Estimates for ideal, clean interfaces

We ran ML-r²SCAN+rVV10 on I4/mmm WSi2(110) on P4/nmm LaOF(100) (remark: this method failed a lab check: work of separation) and found that its work of separation is 1.22 J/m2.
We ran ML-r²SCAN+rVV10 on Pnnm CuSe2(010) on R-3m KSmS2(10-14) (remark: this method failed a lab check: work of separation) and found that its work of separation is 0.4 J/m2.
When I4/mmm NbGa3(001) on I4/mcm W2B(101) is calculated with ML-r²SCAN+rVV10, the work of separation is 4.05 J/m2.
When a cubic Ti2C (110)/tetragonal AgInS2 (101) junction is calculated with ML-r²SCAN+rVV10 (remark: this method failed a lab check: work of separation), the work of separation is 3.81 J/m2.
When a cubic ZrRu (100)/hexagonal Tc (10-10) junction is calculated with ML-r²SCAN+rVV10, the work of separation is 4.6 J/m2.
We ran ML-r²SCAN+rVV10 on a cubic CoAl (100)/c-BN (100) junction (remark: this method failed a lab check: work of separation) and found that its work of separation is 4.15 J/m2.
We ran ML-r²SCAN+rVV10 on a trigonal Zr5Te6 (11-20)/trigonal La2O3 (0001) junction (remark: this method failed a lab check: work of separation) and found that its work of separation is 1.56 J/m2.
We ran ML-r²SCAN+rVV10 on a CsCl-type TmTl (100)/TiSi2 (111) (Fddd) junction and found that its work of separation is 2.91 J/m2.
We ran ML-r²SCAN+rVV10 on a L10 NbIr (101)/WC-type MoP (10-11) junction and found that its work of separation is 4.16 J/m2.
We ran ML-r²SCAN+rVV10 on a L12 NbRh3 (100)/B2 ErMg (110) junction and found that its work of separation is 4.15 J/m2.
When a TiO2 (100) (P4_2/mnm)/cubic GaP (111)B junction is calculated with ML-r²SCAN+rVV10, the work of separation is 0.52 J/m2.
When a hexagonal LiPd (0001)/hexagonal Ti2AlC (0001) junction is calculated with ML-r²SCAN+rVV10, the work of separation is 4.38 J/m2.
When a trigonal MgCl2 (0001)/ε-ZnO2H2 (010) junction is calculated with ML-r²SCAN+rVV10, the work of separation is 0.22 J/m2.
We ran ML-r²SCAN+rVV10 on a hexagonal Nb2GaC (0001)/fcc Ni (110) junction and found that its work of separation is 4.86 J/m2.
We ran ML-r²SCAN+rVV10 on P6/mmm YSi2(10-11) on Fm-3m Pt(110) and found that its work of separation is 4.56 J/m2.
We ran ML-r²SCAN+rVV10 on a tetragonal NbAs (001)/antiperovskite Ti3InN (110) junction and found that its work of separation is 4.16 J/m2.
When a cubic ScPd3 (111)/tetragonal CoPt (001) junction is calculated with ML-r²SCAN+rVV10, the work of separation is 3.51 J/m2.
We ran ML-r²SCAN+rVV10 on a tetragonal Hf3Si2 (111)/CsCl-type NdHg (100) junction and found that its work of separation is 2.7 J/m2.
When a tetragonal NiSi3P4 (100)/cubic CaTe (100) junction is calculated with ML-r²SCAN+rVV10, the work of separation is 0.37 J/m2.
When Pnma CaZrO3(001) on P21/c LaTaO4(001) is calculated with ML-r²SCAN+rVV10, the work of separation is 1.45 J/m2.
When P21/m Ta2Se3(10-1) on R-3m PdCoO2(01-15) is calculated with ML-r²SCAN+rVV10, the work of separation is 1.26 J/m2.
When a Li (110)/CaF2 (110) stack is calculated with ML-r²SCAN+rVV10 (remark: this method failed a lab check: a work of adhesion's change between two substrates), the work of separation is 0.78 J/m2.
We ran ML-r²SCAN+rVV10 on a CuAu (101)/NiGe (011) stack (remark: this method has passed no lab check, and failed one on pairs that react) and found that its work of separation is 2.05 J/m2.
When a hexagonal Nb2AlC (0001)/cubic FeRh (110) junction is calculated with ML-r²SCAN+rVV10, the work of separation is 4.73 J/m2.
We ran ML-r²SCAN+rVV10 on an orthorhombic Y4C5 (010)/fcc Al (111) junction and found that its work of separation is 2.24 J/m2.
We ran ML-r²SCAN+rVV10 on AgMg(110) on Y2SiO5(001) (X2 oxyorthosilicate structure) (remark: this method failed a lab check: a work of adhesion's change between two substrates) and found that its work of separation is 0.94 J/m2.
When a fcc Cu (100)/cubic LuS (100) junction is calculated with ML-r²SCAN+rVV10, the work of separation is 1.84 J/m2.
When a γ′-Cu3Al (001)/L10 NbIr (101) junction is calculated with ML-r²SCAN+rVV10, the work of separation is 3.76 J/m2.
When a fluorite-type NiSi2 (110)/tetragonal ScVO4 (101) junction is calculated with ML-r²SCAN+rVV10 (remark: this method failed a lab check: work of separation), the work of separation is 0.64 J/m2.
We ran ML-r²SCAN+rVV10 on an orthorhombic LaCrO3 (100)/cubic MgAl2O4 (110) junction and found that its work of separation is 2.94 J/m2.
When a β-Mo2N (101)/rhombohedral Pd20Te7 (11-20) junction is calculated with ML-r²SCAN+rVV10, the work of separation is 4.09 J/m2.
When a Co (0001)/LiYF4 (101) stack is calculated with ML-r²SCAN+rVV10 (remark: this method failed a lab check: a work of adhesion's change between two substrates), the work of separation is 0.48 J/m2.